Learned estimates of DFT results (not simulated directly):

[ML-r2SCAN] calcium rhodium arsenide CaRh4As12 (Im-3): bulk modulus B = 121 GPa
[ML-r²SCAN with hybrid band edges] GaAs/a-Ta0.7Mg0.3O2.05 interface (remark: a learned potential made the glass; this method failed a lab check): conduction band discontinuity (insulator relative to the semiconductor) = 1.52 eV
[ML-r²SCAN with HSE06 band edges] strontium dinitrate (Pa-3), lithium replacing strontium (Li_Sr) (remark: further charges may be stable): acceptor level (0/-1) above Ev = 2.16 eV
[ML-r²SCAN+rVV10 with HSE06 band edges] Ti2O(0001)/KF(100) (remark: this method failed a lab check): electron injection barrier = 0.82 eV
[ML-r2SCAN] a-Al2O3 covered by Sr3Ru (remark: a learned potential made the glass; this method failed a lab check): metal gate effective work function = 3.25 eV
[ML-r2SCAN] Y10In3Te3 (P-43m): shear modulus μ = 35.4 GPa
[ML-r²SCAN+rVV10 with HSE06 band edges] orthorhombic lithium selenoindate, fluorine replacing selenium (F_Se), at the defect's most favorable μ limit (remark: further charges may be stable): defect formation energy with EF halfway between the VBM and CBM = 1.53 eV
[ML-HSE06+SOC] InAs1−xPx (x = 0.25)/Al0.6875Ga0.3125As0.375Sb0.625 heterostructure (substrate: In0.75Al0.25As(001)) (remark: this method failed a lab check): conduction band discontinuity ΔEc (positive if higher in the second layer) = 1.13 eV
[ML-r²SCAN+rVV10] Sr14RePt3Rh7O7 (R3m): bulk modulus B = 86 GPa
[ML-r2SCAN] NaLi3B2O7 (C2/m): hole effective mass = 6.4 m0
[ML-r2SCAN] CaScTi2CN3 (P4/mmm): shear modulus μ = 123 GPa
[ML-r²SCAN+rVV10 with HSE06 band edges] Co(0001)–monolayer PtSe2 interface (remark: this method failed a lab check): electron injection barrier = 1.05 eV